Surrogate-model predictions for known or invented materials.

LaAl<sub>0.25</sub>In<sub>0.75</sub>O<sub>3</sub>/YScO<sub>3</sub> heterojunction (substrate: SrHf<sub>0.75</sub>Ti<sub>0.25</sub>O<sub>3</sub>(001)) | an ML model of a dielectric-dependent hybrid + spin-orbit coupling (remark: this method failed a lab check) | valence band offset of the first layer with respect to the second layer: 0.14 eV
β-Al0.25Ga1.75O3/β-In0.5Ga1.5O3 on β-In0.5Ga1.5O3(001) | an ML model of a dielectric-dependent hybrid + spin-orbit coupling (remark: this method failed a lab check) | valence band offset of the first layer with respect to the second layer: 0.03 eV
β-Al<sub>0.5</sub>In<sub>0.5</sub>GaO<sub>3</sub>/β-AlIn<sub>0.5</sub>Ga<sub>0.5</sub>O<sub>3</sub> heterojunction (substrate: β-AlGaO<sub>3</sub>(010)) | an ML model of a dielectric-dependent hybrid + spin-orbit coupling (remark: this method failed a lab check) | valence band offset of the first layer with respect to the second layer: 0.27 eV
Ba0.5Sr0.5Sn0.25Ti0.75O3/KNbO3 on SrTiO3(001) | an ML model of a dielectric-dependent hybrid + spin-orbit coupling (remark: this method failed a lab check) | valence band offset of the first layer with respect to the second layer: 0.07 eV
β-Ga<sub>2</sub>O<sub>3</sub>/β-Al<sub>0.25</sub>In<sub>0.5</sub>Ga<sub>1.25</sub>O<sub>3</sub> heterojunction (substrate: β-Al<sub>0.75</sub>In<sub>0.5</sub>Ga<sub>0.75</sub>O<sub>3</sub>(010)) | an ML model of a dielectric-dependent hybrid + spin-orbit coupling (remark: this method failed a lab check) | valence band offset of the first layer with respect to the second layer: -0.09 eV
Sr0.5Pb0.5HfO3/Ba0.5Pb0.5SnO3 on BaHf0.75Ge0.25O3(001) | an ML model of a dielectric-dependent hybrid + spin-orbit coupling (remark: this method failed a lab check) | valence band offset of the first layer with respect to the second layer: 0.83 eV
PbTiO<sub>3</sub>/BaTiO<sub>3</sub> heterojunction (substrate: CaZr<sub>0.75</sub>Ti<sub>0.25</sub>O<sub>3</sub>(001)) | an ML model of a dielectric-dependent hybrid + spin-orbit coupling (remark: this method failed a lab check) | valence band offset of the first layer with respect to the second layer: 0.89 eV
β-(Al<sub>0.75</sub>In<sub>0.25</sub>)<sub>2</sub>O<sub>3</sub>/β-Ga<sub>2</sub>O<sub>3</sub> heterojunction (substrate: β-In<sub>0.25</sub>Ga<sub>1.75</sub>O<sub>3</sub>(010)) | an ML model of a dielectric-dependent hybrid + spin-orbit coupling (remark: this method failed a lab check) | valence band offset of the first layer with respect to the second layer: -0.26 eV
β-In0.25Ga1.75O3/β-Al1.5In0.5O3 on β-Al0.75Ga1.25O3(001) | an ML model of a dielectric-dependent hybrid + spin-orbit coupling (remark: this method failed a lab check) | valence band offset of the first layer with respect to the second layer: 0.25 eV
BaSnO3/LaGa0.25Sc0.75O3 on BaSnO3(001) | an ML model of a dielectric-dependent hybrid + spin-orbit coupling (remark: this method failed a lab check) | valence band offset of the first layer with respect to the second layer: -0.52 eV
SrHfO<sub>3</sub>/Sr<sub>0.5</sub>Pb<sub>0.5</sub>HfO<sub>3</sub> heterojunction (substrate: LaScO<sub>3</sub>(001)) | an ML model of a dielectric-dependent hybrid + spin-orbit coupling (remark: this method failed a lab check) | valence band offset of the first layer with respect to the second layer: -1.24 eV
Ca<sub>0.5</sub>Pb<sub>0.5</sub>Zr<sub>0.25</sub>Hf<sub>0.75</sub>O<sub>3</sub>/SrZrO<sub>3</sub> heterojunction (substrate: La<sub>0.5</sub>Bi<sub>0.5</sub>Sc<sub>0.5</sub>Lu<sub>0.5</sub>O<sub>3</sub>(001)) | an ML model of a dielectric-dependent hybrid + spin-orbit coupling (remark: this method failed a lab check) | valence band offset of the first layer with respect to the second layer: 1.46 eV
KTaO<sub>3</sub>/La<sub>0.5</sub>Y<sub>0.5</sub>Sc<sub>0.5</sub>Lu<sub>0.5</sub>O<sub>3</sub> heterojunction (substrate: Ba<sub>0.5</sub>Sr<sub>0.5</sub>Zr<sub>0.5</sub>Ti<sub>0.5</sub>O<sub>3</sub>(001)) | an ML model of a dielectric-dependent hybrid + spin-orbit coupling (remark: this method failed a lab check) | valence band offset of the first layer with respect to the second layer: -0.17 eV
Ca<sub>0.5</sub>Pb<sub>0.5</sub>HfO<sub>3</sub>/KTaO<sub>3</sub> heterojunction (substrate: Ba<sub>0.5</sub>Ca<sub>0.5</sub>TiO<sub>3</sub>(001)) | an ML model of a dielectric-dependent hybrid + spin-orbit coupling (remark: this method failed a lab check) | valence band offset of the first layer with respect to the second layer: 1.31 eV
β-Al<sub>0.75</sub>In<sub>0.25</sub>GaO<sub>3</sub>/β-(Al<sub>0.625</sub>Ga<sub>0.375</sub>)<sub>2</sub>O<sub>3</sub> heterojunction (substrate: β-Al<sub>0.5</sub>Ga<sub>1.5</sub>O<sub>3</sub>(001)) | an ML model of a dielectric-dependent hybrid + spin-orbit coupling (remark: this method failed a lab check) | valence band offset of the first layer with respect to the second layer: 0.20 eV
Ba<sub>0.5</sub>Pb<sub>0.5</sub>ZrO<sub>3</sub>/SrZr<sub>0.25</sub>Sn<sub>0.75</sub>O<sub>3</sub> heterojunction (substrate: LaScO<sub>3</sub>(001)) | an ML model of a dielectric-dependent hybrid + spin-orbit coupling (remark: this method failed a lab check) | valence band offset of the first layer with respect to the second layer: 1.17 eV
Ba<sub>0.5</sub>Pb<sub>0.5</sub>Hf<sub>0.75</sub>Ti<sub>0.25</sub>O<sub>3</sub>/CaZr<sub>0.5</sub>Ti<sub>0.5</sub>O<sub>3</sub> heterojunction (substrate: BaTiO<sub>3</sub>(001)) | an ML model of a dielectric-dependent hybrid + spin-orbit coupling (remark: this method failed a lab check) | valence band offset of the first layer with respect to the second layer: 0.87 eV
NaTaO<sub>3</sub>/SrTiO<sub>3</sub> heterojunction (substrate: KTa<sub>0.75</sub>Sb<sub>0.25</sub>O<sub>3</sub>(001)) | an ML model of a dielectric-dependent hybrid + spin-orbit coupling (remark: this method failed a lab check) | valence band offset of the first layer with respect to the second layer: -0.40 eV
KTaO3/SrZr0.5Sn0.5O3 on KTa0.5Nb0.5O3(001) | an ML model of a dielectric-dependent hybrid + spin-orbit coupling (remark: this method failed a lab check) | valence band offset of the first layer with respect to the second layer: 0.45 eV
β-(Al<sub>0.75</sub>Ga<sub>0.25</sub>)<sub>2</sub>O<sub>3</sub>/β-(Al<sub>0.375</sub>Ga<sub>0.625</sub>)<sub>2</sub>O<sub>3</sub> heterojunction (substrate: β-Al<sub>0.5</sub>Ga<sub>1.5</sub>O<sub>3</sub>(001)) | an ML model of a dielectric-dependent hybrid + spin-orbit coupling (remark: this method failed a lab check) | valence band offset of the first layer with respect to the second layer: -0.22 eV
β-AlIn0.25Ga0.75O3/β-Al1.5In0.5O3 on β-Al0.75In0.5Ga0.75O3(−201) | an ML model of a dielectric-dependent hybrid + spin-orbit coupling (remark: this method failed a lab check) | valence band offset of the first layer with respect to the second layer: 0.07 eV
K0.5Ag0.5Nb0.75Sb0.25O3/Ca0.5Pb0.5Hf0.75Ti0.25O3 on GdScO3(001) | an ML model of a dielectric-dependent hybrid + spin-orbit coupling (remark: this method failed a lab check) | valence band offset of the first layer with respect to the second layer: -1.12 eV
BiGaO<sub>3</sub>/KTa<sub>0.25</sub>Nb<sub>0.75</sub>O<sub>3</sub> heterojunction (substrate: PbHf<sub>0.5</sub>Ge<sub>0.5</sub>O<sub>3</sub>(001)) | an ML model of a dielectric-dependent hybrid + spin-orbit coupling (remark: this method failed a lab check) | valence band offset of the first layer with respect to the second layer: 0.69 eV
LaInO<sub>3</sub>/LaAl<sub>0.5</sub>Sc<sub>0.5</sub>O<sub>3</sub> heterojunction (substrate: KNbO<sub>3</sub>(001)) | an ML model of a dielectric-dependent hybrid + spin-orbit coupling (remark: this method failed a lab check) | valence band offset of the first layer with respect to the second layer: 0.22 eV
LaScO3/SrHfO3 on RbNbO3(001) | an ML model of a dielectric-dependent hybrid + spin-orbit coupling (remark: this method failed a lab check) | valence band offset of the first layer with respect to the second layer: 0.54 eV
Ba<sub>0.5</sub>Sr<sub>0.5</sub>TiO<sub>3</sub>/Ba<sub>0.5</sub>Sr<sub>0.5</sub>Hf<sub>0.25</sub>Ti<sub>0.75</sub>O<sub>3</sub> heterojunction (substrate: Ca<sub>0.5</sub>Pb<sub>0.5</sub>HfO<sub>3</sub>(001)) | an ML model of a dielectric-dependent hybrid + spin-orbit coupling (remark: this method failed a lab check) | valence band offset of the first layer with respect to the second layer: 0.25 eV
PbTiO<sub>3</sub>/LaLuO<sub>3</sub> heterojunction (substrate: KTaO<sub>3</sub>(001)) | an ML model of a dielectric-dependent hybrid + spin-orbit coupling (remark: this method failed a lab check) | valence band offset of the first layer with respect to the second layer: 0.60 eV
BaZr0.5Ti0.5O3/KNbO3 on La0.5Y0.5ScO3(001) | an ML model of a dielectric-dependent hybrid + spin-orbit coupling (remark: this method failed a lab check) | valence band offset of the first layer with respect to the second layer: -0.19 eV
LaLu0.75Y0.25O3/LaScO3 on PbHf0.75Ti0.25O3(001) | an ML model of a dielectric-dependent hybrid + spin-orbit coupling (remark: this method failed a lab check) | valence band offset of the first layer with respect to the second layer: 0.37 eV
β-Al1.25Ga0.75O3/β-In0.5Ga1.5O3 on β-Al0.75Ga1.25O3(−201) | an ML model of a dielectric-dependent hybrid + spin-orbit coupling (remark: this method failed a lab check) | valence band offset of the first layer with respect to the second layer: -0.66 eV
β-(Al<sub>0.75</sub>In<sub>0.25</sub>)<sub>2</sub>Se<sub>3</sub>/β-Al<sub>0.75</sub>In<sub>0.5</sub>Ga<sub>0.75</sub>O<sub>3</sub> heterojunction (substrate: β-Al<sub>0.75</sub>In<sub>0.25</sub>GaO<sub>3</sub>(010)) | an ML model of a dielectric-dependent hybrid + spin-orbit coupling (remark: this method failed a lab check) | valence band offset of the first layer with respect to the second layer: 0.16 eV
β-Al0.25In0.25Ga1.5O3/β-Al1.5In0.5O3 on β-Ga2O3(001) | an ML model of a dielectric-dependent hybrid + spin-orbit coupling (remark: this method failed a lab check) | valence band offset of the first layer with respect to the second layer: 0.29 eV